Estimates, from a fitted model

For each compound: ML-estimated Young's modulus [GPa]; ML-estimated melting point [K]; ML-estimated room-temperature thermal conductivity [W/(m K)]; ML-estimated Debye temperature θ_D [K]; ML-estimated polycrystalline shear modulus [GPa]
As$_2$In$_2$Ni 77 1000 15.3 230 28.8
CaNi$_6$ 172 1600 44.8 410 65
Re0.04Ag0.96 (Fm-3m) 88 1100 103 220 30.8
Zr$_2$Al$_{0.16}$Sb$_{0.84}$C 207 2400 15.4 410 83
Fe$_{2.61}$Ge$_{1.39}$N$_{0.86}$ 175 1200 5.6 390 66
Hf$_5$P$_3$ 207 2500 6.6 300 80
Ti$_{0.82}$Hf$_{0.18}$N 448 3100 44.2 710 186
Pt$_{5.35}$Rh$_{0.65}$ 186 1900 53 240 70
Ti0.31V0.69C 479 2900 28.8 930 206
Lu3TaO7 217 2500 1.37 410 88
Nb$_{0.916}$B$_{1.2}$Br$_{0.8}$ 115 1800 23.2 350 46.4
Cr$_4$Hf$_2$Si$_5$ 268 1900 5.8 500 111
O$_8$Ti$_2$Y$_2$Zn 196 1900 2.32 520 72
Ag$_4$Ge$_6$Hf$_3$ 148 1400 12.3 300 57
CGeHf$_2$ 247 2600 26.7 380 99
SiAg 103 950 23.0 310 37.9
Ho2V2InAgO10 112 1600 1.81 360 42.2
C4HfNbTiZr 442 3300 23.2 660 184
Ag5Bi2AsO8 52 960 0.62 200 19.6
AlBFe 269 1600 16.3 670 111
LaSm 44.8 1300 10.2 150 17.6
Sr5Tm6Al6TcO25 220 2000 2.95 520 90
Ti0.8V0.2C 471 3000 31.6 910 197
Si0.95Ge0.05P2 119 1200 10.1 500 49.7
Mo5P4 312 2100 22.5 520 123
YCu4 110 1200 45.0 300 39.5
Zr$_{1.99}$Ni$_2$Sn$_{1.01}$ 181 1700 15.1 360 66
Ti0.98Pt0.02C0.9 453 3200 37.4 890 189
NTaV$_3$ 270 2100 24.4 430 103
BeIr 333 2400 116 430 137
CTiTm 167 2300 14.2 390 68
Fe$_{1.83}$Ge$_{2.17}$N$_{0.86}$ 203 1200 4.48 430 80